trigonal AgK₂O₈PScV in P-3m1, No. 164, (0001) slab by ML-r2SCAN -> surface energy per unit area 0.40 J/m2
trigonal CrTi₂ in P-3m1, No. 164 by ML-r2SCAN+rVV10 -> compression modulus 105 GPa